Surrogate-model predictions

| formula | system | functional | pair binding energy (Li_Ga(0) + Co_i(+2) → Li_Ga–Co_i(+2)) [eV] |
|---|---|---|---|
| α-GaN | first-neighbour pair formed by a single Li atom replacing Ga and a single Co interstitial | estimated HSE06 | 2.86 |